film of AuW on amorphous ZrO2
functional: ML-DFT-r2SCAN
remark: a learned potential made the glass; this method failed a lab check
EWF: 4.38 eV

film of crystalline Mo3Be on amorphous Al2O3, interfacial oxygen 7 nm⁻²
functional: ML-DFT-r2SCAN
remark: a learned potential made the glass; this method failed a lab check
EWF: 4.84 eV

Zr3Mg on amorphous HfO2
functional: ML-DFT-r2SCAN
remark: a learned potential made the glass; this method failed a lab check
EWF: 3.38 eV

crystalline HfNbC2 on amorphous Al2O3
functional: ML-DFT-r2SCAN
remark: a learned potential made the glass; this method failed a lab check
EWF: 3.87 eV

film of Mn3Ta on amorphous ZrO2
functional: ML-DFT-r2SCAN
remark: a learned potential made the glass; this method failed a lab check
EWF: 4.08 eV

film of GaRu on amorphous ZrO2
functional: ML-DFT-r2SCAN
remark: a learned potential made the glass; this method failed a lab check
EWF: 4.03 eV

film of crystalline TaWN2 on amorphous Al2O3
functional: ML-DFT-r2SCAN
remark: a learned potential made the glass; this method failed a lab check
EWF: 4.83 eV

Pt3Cu on amorphous HfO2
functional: ML-DFT-r2SCAN
remark: a learned potential made the glass; this method failed a lab check
EWF: 4.93 eV

film of Au3Ca on amorphous Al2O3
functional: ML-DFT-r2SCAN
remark: a learned potential made the glass; this method failed a lab check
EWF: 3.75 eV

film of Sn3Hf on amorphous Al2O3
functional: ML-DFT-r2SCAN
remark: a learned potential made the glass; this method failed a lab check
EWF: 4.27 eV

film of Pd3Cu on amorphous ZrO2
functional: ML-DFT-r2SCAN
remark: a learned potential made the glass; this method failed a lab check
EWF: 4.80 eV

film of Bi3Ir on amorphous ZrO2
functional: ML-DFT-r2SCAN
remark: a learned potential made the glass; this method failed a lab check
EWF: 4.30 eV

Al3Ni on amorphous ZrO2 with 4.5 O/nm² between them
functional: ML-DFT-r2SCAN
remark: a learned potential made the glass; this method failed a lab check
EWF: 3.56 eV

film of crystalline Cd3NbN4 on amorphous Al2O3
functional: ML-DFT-r2SCAN
remark: a learned potential made the glass; this method failed a lab check
EWF: 4.09 eV

crystalline AuRu on amorphous HfO2
functional: ML-DFT-r2SCAN
remark: a learned potential made the glass; this method failed a lab check
EWF: 4.90 eV

film of crystalline MoTaN2 on amorphous ZrO2, interfacial oxygen 4.5 nm⁻²
functional: ML-DFT-r2SCAN
remark: a learned potential made the glass; this method failed a lab check
EWF: 4.54 eV

film of Ir3Mo on amorphous HfO2
functional: ML-DFT-r2SCAN
remark: a learned potential made the glass; this method failed a lab check
EWF: 4.52 eV

WAl on amorphous Al2O3
functional: ML-DFT-r2SCAN
remark: a learned potential made the glass; this method failed a lab check
EWF: 3.76 eV

film of LuTa on amorphous HfO2
functional: ML-DFT-r2SCAN
remark: a learned potential made the glass; this method failed a lab check
EWF: 3.33 eV

film of largely disordered HfPb on amorphous Al2O3
functional: ML-DFT-r2SCAN
remark: a learned potential made the glass; this method failed a lab check
EWF: 3.76 eV

film of Ni3Ta on amorphous HfSiO4
functional: ML-DFT-r2SCAN
remark: a learned potential made the glass; this method failed a lab check
EWF: 4.40 eV

film of crystalline WZrN2 on amorphous HfSiO4, interfacial oxygen 7 nm⁻²
functional: ML-DFT-r2SCAN
remark: a learned potential made the glass; this method failed a lab check
EWF: 4.89 eV

film of ZrN on amorphous HfSiO4
functional: ML-DFT-r2SCAN
remark: a learned potential made the glass; this method failed a lab check
EWF: 3.75 eV

crystalline Zr3HfC4 on amorphous Al2O3
functional: ML-DFT-r2SCAN
remark: a learned potential made the glass; this method failed a lab check
EWF: 4.50 eV